Crystal, Symmetry, Case, Theory, Remark, Result
"InTa gate electrode on a-ZrO2, interfacial oxygen 2 nm⁻²", -, -, ML-r²SCAN, a learned potential made the glass, unrelaxed work of separation 1.92 J/m²
tetragonal Rb2Cu2TiS4, #132, "(001) surface plane, from the bulk band edges", ML-r2SCAN+rVV10, -, ionization energy 1.86 eV
Td-WTe2–1L-MoTe2 interface, -, -, ML-r2SCAN+rVV10, -, unrelaxed work of separation 0.29 J/m²
tetragonal CuPt2Zn3, #123, -, "ML-r2SCAN, from the Fermi surface", -, mean plasma frequency 7.12 eV
monoclinic Nb15Al3Au2, #10, -, ML-r²SCAN, -, formation energy -0.16 eV/atom
orthorhombic Fe3Al2Si4 (010)/trigonal ZrS2 (0001) interface, -, -, ML-r2SCAN+rVV10 with HSE06 band edges, this method failed a lab check, electron barrier 0.25 eV
fcc Au (110)/rhombohedral Ga7Te10 (01-12), -, -, ML-r2SCAN+rVV10, this method failed a lab check, work of separation 1.20 J/m²
triclinic C13H11Cl3O2S4Zn, #2, -, ML-r2SCAN+rVV10, -, hole mass 8.6 m_e